Estimates, from a fitted model

Columns: ML-estimated fundamental band gap [electronvolts]; ML-estimated bulk modulus [GPa]; ML-estimated modulus of rigidity [GPa]
RbAlGe₁.₉₄Si₀.₀₆Se₆ = 2.36, 23.1, 13.0
HgBaGeS₄ = 3.12, 33.8, 16.8
RbNbS2O7 = 3.77, 23.6, 17.6
Li₂SrHf₀.₅Zr₀.₅S₄ = 2.74, 50, 31.6
Ag₃.₉₅Tl₀.₀₅PbS₃ = 1.23, 40.1, 11.8
NiCr₂Se₃.₉S₀.₁ = 0.59, 67, 37.3
AuRhN₂O₈ = 2.40, 21.5, 13.4
Dy₀.₃Y₀.₇MnO₃ (P6₃cm) = 1.33, 162, 73